Within ML-r2SCAN, Zr3O (#82) is found to have a stiffness coefficient c13 of 93 GPa.

AlMg2Ca4 (#166) was studied in ML-r2SCAN, where its stiffness coefficient c13 equals 9 GPa.

Within ML-r2SCAN, SnRhMgSc (#47) is found to have a stiffness coefficient c13 of 79 GPa.

Within ML-r2SCAN, Y3Cd3Ga6Pd4Pt2 (P-6m2) is found to have a stiffness coefficient c13 of 88 GPa.

Within ML-r2SCAN, GaAg2Ba (#160) is found to have a stiffness coefficient c13 of 23 GPa.

AgScCdSe3 (#11) was studied in ML-r2SCAN+rVV10, where its stiffness coefficient c13 equals 39 GPa.

Within ML-r2SCAN, Zn3AuPdIrSr3 (#174) is found to have a stiffness coefficient c13 of 44 GPa.

molybdenum tetrafluoride (#19) was studied in ML-r2SCAN+U, where its stiffness coefficient c13 equals 17 GPa.

Ni5Sm9Pr6 (#194) was studied in ML-r2SCAN, where its stiffness coefficient c13 equals 29 GPa.

NiRuV (#189) was studied in ML-r2SCAN, where its stiffness coefficient c13 equals 189 GPa.

Within ML-r2SCAN, SnTi2As3 (#115) is found to have a stiffness coefficient c13 of 59 GPa.

Within ML-r2SCAN, SrIr2Sb2 (Fddd) is found to have a stiffness coefficient c13 of 90 GPa.

Ir5Al (#8) was studied in ML-r2SCAN, where its stiffness coefficient c13 equals 204 GPa.

Mo2Pt3 (#139) was studied in ML-r2SCAN, where its stiffness coefficient c13 equals 200 GPa.

Within ML-r2SCAN+rVV10, Ti2TeSe6 (#12) is found to have a stiffness coefficient c13 of 21 GPa.

Zn15Si (#187) was studied in ML-r2SCAN, where its stiffness coefficient c13 equals 59 GPa.

Within ML-r2SCAN, BiNb5 (#65) is found to have a stiffness coefficient c13 of 132 GPa.

Within ML-r2SCAN+rVV10, SnY6Se4 (#63) is found to have a stiffness coefficient c13 of 53 GPa.

Within ML-r2SCAN, La5Rh14B10 (Fmmm) is found to have a stiffness coefficient c13 of 120 GPa.

Within ML-r2SCAN, CaYZn2 (P4/mmm) is found to have a stiffness coefficient c13 of 34 GPa.

Within ML-r2SCAN, Zn2Bi2LaB (#156) is found to have a stiffness coefficient c13 of 29 GPa.

Hf4Mo (R-3m) was studied in ML-r2SCAN, where its stiffness coefficient c13 equals 76 GPa.

NaMoO(SbO4)Cl (P4/nmm) was studied in ML-r2SCAN+U, where its stiffness coefficient c13 equals 23 GPa.

Within ML-r2SCAN, AlB (#63) is found to have a stiffness coefficient c13 of 42 GPa.